Values estimated by a neural network for known or invented materials

With ML-DFT (r2SCAN), we obtain for amorphous SiO₂/HfO₂ with a mixed-oxide dipole layer (50% Ba, 50% Po) (remark: a learned potential made the glass; this method failed a lab check; the HfO2 is largely crystalline) a threshold shift of -1.23 V.
Calculations on ZrTaIrPt in I4̄m2 with ML-DFT (r2SCAN) yield a predicted band gap of 0.0 eV.
Calculations on In0.9375Al0.0625As0.875Sb0.125/Al0.75Ga0.25As0.0625Sb0.9375 on GaAs0.125Sb0.875(110) with ML-HSE06 with spin–orbit coupling (remark: this method failed a lab check) yield an electron barrier from the first layer into the second of 1.2 eV.
With ML-r2SCAN with HSE06 band edges, we obtain for RhO2 on Si(001), with segregated Y (remark: this method failed a lab check) an electron barrier of 0.5 eV.
Calculations on Mn3Co in R-3m with ML-DFT (r2SCAN) yield a shear modulus of 65 GPa.
Calculations on Ta₄MgAl₂SiO₁₂ in R3̄ with ML-DFT (r2SCAN) (remark: without LO-TO splitting) yield a highest zone-center phonon of 809 cm⁻¹.
With ML-HSE06 with spin–orbit coupling, we obtain for the ZnO/AlₓGa₁₋ₓN (x = 0.4375) heterojunction, strained to Al₀.₀₆₂₅Ga₀.₉₃₇₅N (0001) (remark: this method failed a lab check) a hole barrier from the first layer into the second of 0.4 eV.
With ML-r2SCAN+rVV10, we obtain for a-Ge₀.₅Si₀.₀₉Te₀.₂₇Se₀.₁₄ (remark: a learned potential made the glass) a formation energy of 0.0 eV/atom.
With ML-r2SCAN+rVV10, we obtain for the (100) facet of YB₃S₆ in P2₁/m (from the bulk band edges) an ionization energy of 5.8 eV.
Calculations on the a-BaSiO₃–InSb interface with ML-r2SCAN with hybrid band edges (remark: a learned potential made the glass; this method failed a lab check) yield an electron barrier of 3.6 eV.
With ML-DFT (r2SCAN), we obtain for the a-Al₂O₃–NiPb interface (remark: a learned potential made the glass; this method failed a lab check) an effective work function of 4.2 eV.
With ML-r2SCAN+rVV10, we obtain for a-Sc₀.₆₁N₀.₀₇H₀.₃₂ (mass density 2.195 g cm⁻³) (remark: a learned potential made the glass) a formation energy of -0.6 eV/atom.
With ML-r2SCAN+U, we obtain for the (0001) facet of Mn₂SiRuO₆ in R3̄ an ionization energy of 4.2 eV.
Calculations on YNiCu in Cmcm with ML-DFT (r2SCAN) yield a predicted band gap of 0.0 eV.
With ML-DFT (r2SCAN), we obtain for Sc₂Ge₃S₆ in C2/m an electronic permittivity of 12.
With ML-hybrid DFT (HSE06), we obtain for NbVO₄ in P2₁/c an electronic permittivity of 5.8.